# Surrogate-model predictions

Crystal  Theory  Remark  Electron barrier [eV]
Nb3Os/AlGaN2(0001) metal-semiconductor junction  ML-r2SCAN with HSE06 band edges  this method failed a lab check  1.23
HfB2 on β-Ga2O3(100)  ML-r2SCAN with HSE06 band edges  this method failed a lab check  0.21
La3Se4/Si(001) metal-semiconductor junction, with interfacial Er  ML-r2SCAN with HSE06 band edges  this method failed a lab check; 4f levels left out  0.14
Sc5Pb3 on InGaAs2(001)  ML-r2SCAN with HSE06 band edges  this method failed a lab check  -0.32
TiGa3 on AlGaN2(10-10)  ML-r2SCAN with HSE06 band edges  this method failed a lab check  1.37
Pd2B/AlGaN2(0001) metal-semiconductor junction  ML-r2SCAN with HSE06 band edges  this method failed a lab check  2.08
CuTe/BAs(110) metal-semiconductor junction  ML-r2SCAN with HSE06 band edges  this method failed a lab check  1.44
NiAl/4H-SiC(000-1) metal-semiconductor junction  ML-r2SCAN with HSE06 band edges  this method failed a lab check  1.49
TiRe/β-Ga2O3(100) metal-semiconductor junction  ML-r2SCAN with HSE06 band edges  this method failed a lab check  0.09
VPd2/Ga2AsSb(001) metal-semiconductor junction  ML-r2SCAN with HSE06 band edges  this method failed a lab check  0.20
TiAl2/α-Ga2O3(0001) metal-semiconductor junction  ML-r2SCAN with HSE06 band edges  this method failed a lab check  -0.04
BaGe on AlGaSb2(110)  ML-r2SCAN with HSE06 band edges  this method failed a lab check  0.36
Mo5Si3/SiGe(001) metal-semiconductor junction  ML-r2SCAN with HSE06 band edges  this method failed a lab check  0.72
CoSn2/InGaP2(001) metal-semiconductor junction  ML-r2SCAN with HSE06 band edges  this method failed a lab check  0.91
TiPt3 on 6H-SiC(0001)  ML-r2SCAN with HSE06 band edges  this method failed a lab check  1.64
CaSi/ZnO(0001) metal-semiconductor junction  ML-r2SCAN with HSE06 band edges  this method failed a lab check  -0.77
ZrPt3/4H-SiC(000-1) metal-semiconductor junction  ML-r2SCAN with HSE06 band edges  this method failed a lab check  1.08
ZrB12 on ZnO(000-1)  ML-r2SCAN with HSE06 band edges  this method failed a lab check  -0.24
Pd5B2/H-terminated diamond(001) metal-semiconductor junction  ML-r2SCAN with HSE06 band edges  this method failed a lab check  4.85
W5Si3 on Si(110), with segregated Se  ML-r2SCAN with HSE06 band edges  this method failed a lab check  0.33
LaTe/AlN(0001) metal-semiconductor junction  ML-r2SCAN with HSE06 band edges  this method failed a lab check  0.90
Nb6C5/In2AsP(001) metal-semiconductor junction  ML-r2SCAN with HSE06 band edges  this method failed a lab check  -0.14
LaIr2 on Ga2AsSb(110)  ML-r2SCAN with HSE06 band edges  this method failed a lab check  0.09
Pt2Ga3/CdTe(110) metal-semiconductor junction  ML-r2SCAN with HSE06 band edges  this method failed a lab check  0.24
LaSe/AlGaN2(10-10) metal-semiconductor junction  ML-r2SCAN with HSE06 band edges  this method failed a lab check  1.56
RhSb/diamond(001) metal-semiconductor junction  ML-r2SCAN with HSE06 band edges  this method failed a lab check  4.45
Hf2Pd on 3C-SiC(001)  ML-r2SCAN with HSE06 band edges  this method failed a lab check  0.27
Zr3In/ZnO(10-10) metal-semiconductor junction  ML-r2SCAN with HSE06 band edges  this method failed a lab check  -0.26
Ni5Ga3/BP(110) metal-semiconductor junction  ML-r2SCAN with HSE06 band edges  this method failed a lab check  1.33
VRh on H-terminated diamond(001)  ML-r2SCAN with HSE06 band edges  this method failed a lab check  4.50
NbPd3/6H-SiC(000-1) metal-semiconductor junction  ML-r2SCAN with HSE06 band edges  this method failed a lab check  1.00
Ni3B on Si(001)  ML-r2SCAN with HSE06 band edges  this method failed a lab check  0.55